Estimated by a model fitted to DFT

- tetragonal SrTiO3 (space group I4/mcm), Ca on Ti's site next to Se on O's site: ML-estimated HSE06 complex binding energy for Ca_Ti²⁻ + Se_O⁰ → (Ca_Ti–Se_O)²⁻ (energy released on pairing) 0.01 eV
- α-quartz silicon(IV) oxide, Li-O pair (Li_i–O_i): surrogate HSE06 complex binding energy for Fermi energy at the valence band edge (energy released on pairing) -0.88 eV
- monoclinic hafnium(IV) oxide (space group P2_1/c, No. 14), As-Ba pair (As_Hf–Ba_Hf): ML-estimated HSE06 complex binding energy for As_Hf⁺ + Ba_Hf⁰ → (As_Hf–Ba_Hf)⁺ (energy released on pairing) 1.23 eV
- 4H-carborundum, Te-Co pair (Te_Si–Co_i): ML-HSE06 complex binding energy for Te_Si⁰ + Co_i⁰ → (Te_Si–Co_i)⁰ (energy released on pairing) 0.77 eV
- bixbyite diindium trioxide, N-S pair (N_O–S_O): surrogate HSE06 complex binding energy for N_O³⁺ + S_O²⁺ → (N_O–S_O)⁵⁺ (energy released on pairing) -0.35 eV
- gallium monophosphide, Cu-Te pair (Cu_Ga–Te_P): ML-predicted HSE06 complex binding energy for Cu_Ga²⁻ + Te_P⁺ → (Cu_Ga–Te_P)⁻ (energy released on pairing) 1.12 eV
- 2H-WSe2 (space group P63/mmc), vacancy of W next to interstitial C: ML-HSE06 complex binding energy for V_W⁻ + C_i⁺ → (V_W–C_i)⁰ (energy released on pairing) 3.14 eV
- 2H-MoS2 (space group P63/mmc), C on S's site next to Sn on Mo's site: ML-HSE06 complex binding energy for C_S⁻ + Sn_Mo⁻ → (C_S–Sn_Mo)²⁻ (energy released on pairing) 0.43 eV
- cubic scandium sesquioxide, F-W pair (F_O–W_Sc): estimated HSE06 complex binding energy for neutral defects (energy released on pairing) 0.78 eV
- rutile tin(IV) oxide, Li-Zn pair (Li_Sn–Zn_Sn): ML-estimated HSE06 complex binding energy for neutral defects (energy released on pairing) 1.84 eV
- monoclinic gallium sesquioxide, Ba-I pair (Ba_Ga–I_O): ML-HSE06 complex binding energy for Ba_Ga⁺ + I_O²⁺ → (Ba_Ga–I_O)³⁺ (energy released on pairing) 1.3 eV
- zinc-blende CdTe (space group F-43m), Cl on Te's site next to interstitial O: ML-estimated HSE06 complex binding energy for neutral defects (energy released on pairing) 0.42 eV
- α-aluminum(III) oxide (space group R-3c, No. 167), Li-N pair (Li_Al–N_O): ML-estimated HSE06 complex binding energy for Li_Al²⁻ + N_O⁻ → (Li_Al–N_O)³⁻ (energy released on pairing) -1.43 eV
- gallium mononitride, Y-F pair (Y_Ga–F_i): ML-estimated HSE06 complex binding energy for Y_Ga⁰ + F_i⁺ → (Y_Ga–F_i)⁺ (energy released on pairing) 0.55 eV
- zinc monoxide, Na-Cl pair (Na_Zn–Cl_i): estimated HSE06 complex binding energy for Fermi energy at mid-gap (energy released on pairing) 0.92 eV
- elemental silicon, Mn-Na pair (Mn_i–Na_i): surrogate HSE06 complex binding energy for Fermi energy at mid-gap (energy released on pairing) -0.05 eV